Approximate values from a learned model (not simulated directly).

a-S73Si27 | an ML model of a learned potential | volumetric mass density 1.79 g/cc
a-SiMgOxNy (Si:Mg = 65:35, O:N = 88:12) | an ML model of a learned potential | volumetric mass density 2.58 g/cc
a-Al9Ge36S4Se51 | an ML model of a learned potential | volumetric mass density 4.35 g/cc
amorphous Si24S14Se62 | an ML model of a learned potential | volumetric mass density 2.99 g/cc
a-As13Ge16S19Se45Si7 | an ML model of a learned potential | volumetric mass density 3.46 g/cc
amorphous Ge34As18Se34S14 | an ML model of a learned potential | volumetric mass density 4.19 g/cc
a-As21S50Sb26Si3 | an ML model of a learned potential | volumetric mass density 3.77 g/cc
a-Ge45Se25Si6Te24 | an ML model of a learned potential | volumetric mass density 4.79 g/cc
a-As6S72Si16Te6 | an ML model of a learned potential | volumetric mass density 2.22 g/cc
a-SiTaYOxNy (Si:Ta:Y = 56:27:17, O:N = 60:40) | an ML model of a learned potential | volumetric mass density 4.85 g/cc
amorphous Al45Si44Sc11 oxynitride with 40% N | an ML model of a learned potential | volumetric mass density 2.95 g/cc
a-Al0.41Si0.38Ta0.21O1.9 | an ML model of a learned potential | volumetric mass density 3.58 g/cc
amorphous Pt67Ta26Y7 oxide | an ML model of a learned potential | volumetric mass density 5.25 g/cc
amorphous Si65Al18Sc12Y5 oxynitride with 14% N | an ML model of a learned potential | volumetric mass density 2.75 g/cc
a-As21S53Sb13Si13 | an ML model of a learned potential | volumetric mass density 2.95 g/cc
a-As38S11Se51 | an ML model of a learned potential | volumetric mass density 4.03 g/cc